Ba2La3Al2AgPb4O3 (P4/mmm) by ML-DFT-r2SCAN => unscreened plasma frequency 3.3 eV
ScN(100) (Fm3̄m) on top of Ba₂TiO₄(101̄) (P2₁/c) by ML-r2SCAN+rVV10 with HSE06 band edges => valence band offset ΔEv (positive if lower in Ba₂TiO₄) 2.9 eV
CdH₂₂C₂₉S₃IN₁₁ (P1̄) by ML-r2SCAN+rVV10 => electron effective mass m* 7 m_e
CHfO₃(001) surface (P1) by ML-r2SCAN+rVV10 => ionisation energy 6.7 eV
amorphous As31Ga21S41Sb7 by ML-r2SCAN+D3 (remark: a learned potential made the glass) => energy of formation -0.3 eV per atom
PaC2 (I4/mmm) by ML-DFT-r2SCAN => B0 188 GPa
Bi₄ZnO₉ (P2/c) by ML-DD-r2SCANH with spin-orbit coupling => predicted Eg 2.6 eV
Sb (R-3m), dilute Se solute by ML-r2SCAN+rVV10 => solution energy relative to the elemental solute -0.1 eV